These calculated values have been blurred a little, so none is exact

monoclinic ordered Hf₀.₅Zr₀.₅O₂ (space group Pc), W_Hf–Sc_Hf center, modeled as an ordered alloy | approximate HSE06 | transition level ε(2+/+) measured from the VBM: 0.79 eV
wurtzite ZnO (space group P63mc), interstitial H next to interstitial H | approximate HSE06 | transition level ε(2+/0) measured from the VBM: 1.96 eV
zircon-type HfSiO₄, V_Hf–Si_Hf center | approximate HSE06 (remark: the host may rearrange around Si_Hf–v_Hf(+1)) | transition level ε(+/0) measured from the VBM: 0.71 eV
zinc-blende ZnS, V_Zn–V_Zn center | approximate HSE06 (remark: v_Zn–v_Zn can rearrange into a lower defect) | transition level ε(2-/3-) measured from the VBM: 2.01 eV
rutile TiO₂, Ga_Ti–Al_Ti center | approximate HSE06 (remark: sensitive to the host's soft mode; the host may rearrange around Al_Ti–Ga_Ti(+1)) | transition level ε(+/0) measured from the VBM: 0.33 eV
c-In₂O₃, V_O–N_O center | approximate HSE06 (remark: the host may rearrange around N_O–v_O(+4)) | transition level ε(4+/+) measured from the VBM: 0.52 eV
m-HfO₂, V_O–V_Hf center | approximate HSE06 | transition level ε(2-/3-) measured from the VBM: 5.05 eV
monoclinic InGaZnO₄ (space group P2/m), V_Ga–W_In center, modeled as an ordered alloy | approximate HSE06 (remark: W_In–v_Ga(0) can rearrange into a lower defect; W_In–v_Ga can rearrange into a lower defect) | transition level ε(+/0) measured from the VBM: 0.63 eV
α-quartz SiO₂, S_O–Ge_Si center | approximate HSE06 (remark: the host may rearrange around Ge_Si–S_O(-2)) | transition level ε(-/2-) measured from the VBM: 6.76 eV
bixbyite Sc₂O₃, V_O–F_O center | approximate HSE06 | transition level ε(-/3-) measured from the VBM: 5.54 eV
GaN, V_Ga–S_N center | approximate HSE06 (remark: S_N–v_Ga can rearrange into a lower defect) | transition level ε(0/-) measured from the VBM: 1.47 eV
4H-SiC (space group P6₃mc), complex of an interstitial H atom and a vanadium atom occupying a Si lattice site | approximate HSE06 | transition level ε(2+/+) measured from the VBM: 0.55 eV
hexagonal BN, point defect Mg_B | approximate HSE06 | transition level ε(0/-) measured from the VBM: 2.08 eV
InP, V_P–C_P center | approximate HSE06 | transition level ε(2+/0) measured from the VBM: 1.11 eV
diamond (C), Be_C–Be_C center | approximate HSE06 | transition level ε(+/0) measured from the VBM: 0.65 eV
beta-Ga₂O₃, Li_Ga–C_O center | approximate HSE06 (remark: C_O–Li_Ga(-1) has rearranged away from the named sites) | transition level ε(2+/-) measured from the VBM: 3.72 eV
AlN, V_N–S_N center | approximate HSE06 | transition level ε(2+/+) measured from the VBM: 3.49 eV
zircon-type ZrSiO₄, V_O–F_O center | approximate HSE06 | transition level ε(-/2-) measured from the VBM: 5.96 eV
Si, Clᵢ–S_Si center | approximate HSE06 (remark: the host may rearrange around S_Si–Cl_i(-1); at or just beyond a band edge in HSE06) | transition level ε(0/-) measured from the VBM: 1.23 eV
alpha-Al₂O₃ (space group R3̄c), Zr_Al–Ge_Al center | approximate HSE06 (remark: some electrons of Ge_Al–Zr_Al(-3) may be the host's own; some electrons of Ge_Al–Zr_Al(-4) may be the host's own; Ge_Al–Zr_Al(-4) may not be converged; the host may rearrange around Ge_Al–Zr_Al(-4)) | transition level ε(3-/4-) measured from the VBM: 7.84 eV
cuprite Cu₂O, N_O–N_O center | approximate HSE06 | transition level ε(+/0) measured from the VBM: -0.07 eV
monoclinic ZrO₂ (space group P2₁/c), Mg_Zr–Ga_Zr center | approximate HSE06 (remark: the host may rearrange around Ga_Zr–Mg_Zr(0); the host may rearrange around Ga_Zr–Mg_Zr(-1)) | transition level ε(0/-) measured from the VBM: 0.43 eV
MgO, V_O–Ga_Mg center | approximate HSE06 | transition level ε(0/-) measured from the VBM: 5.8 eV
2H-WSe₂, V_Se–O_Se center | approximate HSE06 | transition level ε(0/-) measured from the VBM: 0.85 eV
Ge, Hᵢ–Sn_Ge center | approximate HSE06 | transition level ε(+/-) measured from the VBM: 1.14 eV
alpha-quartz GeO2 (space group P3121), N on O's site next to Y on Ge's site | approximate HSE06 (remark: N_O–Y_Ge(+3) can rearrange into a lower defect; N_O–Y_Ge(+3) may not be converged; N_O–Y_Ge can rearrange into a lower defect; the host may rearrange around N_O–Y_Ge(+2); a lower state of N_O–Y_Ge(+3) may be missing) | transition level ε(3+/2+) measured from the VBM: 0.16 eV
GaAs, Si_Ga–S_As center | approximate HSE06 | transition level ε(+/0) measured from the VBM: 1.04 eV
rhombohedral LaAlO₃ (space group R3̄c), V_La–Si_Al center | approximate HSE06 (remark: the host may rearrange around Si_Al–v_La(+2); a lower state of Si_Al–v_La(+2) may be missing; the host may rearrange around Si_Al–v_La(+1)) | transition level ε(2+/+) measured from the VBM: 0.59 eV
CuAu-type In₀.₅Ga₀.₅As, V_Ga–Si_In center, modeled as an ordered alloy | approximate HSE06 (remark: Si_In–v_Ga(0) may not be converged; Si_In–v_Ga can rearrange into a lower defect) | transition level ε(0/-) measured from the VBM: -0.01 eV